Estimates, from a fitted model

# ML-estimated thermal conductivity [W/(m K)]; ML-estimated melting point [K]
PtCO3: 11.1 948
In0.85Ga0.15P: 14.1 1280
Pd3In2Se2 [#166]: 9.3 1070
Na6Tl2Bi3: 8.3 701
SrNb2As2: 8.6 1975
Ca2Y2Cu5Se10: 1.75 1324
TlLuTe4: 1.01 1129
RbAg2I3: 0.164 631
Ag3BS3: 0.485 868
Ag2AlScF8: 1.24 986
SrLa8Al4Ga4O25: 4.32 1981
LiNiIr: 32.3 1422
NaMn2RuS4: 2.16 1218
Ga2CuO4: 6.2 1599
Gd2WO6: 2.66 2223
TlDyTe2: 0.92 1488
FeFPbBiO3: 1.10 1107
As3Ni [#204]: 16.1 1011
Zn0.9Ga0.09P0.1S0.91: 4.41 1642
YbMg2P2: 4.12 1815
CoSbSeO: 3.70 1096
Co1.9Ni0.1MnIn: 15.4 1438
Cs4Cl2O: 0.53 732
NdTa6AlO18: 2.16 1841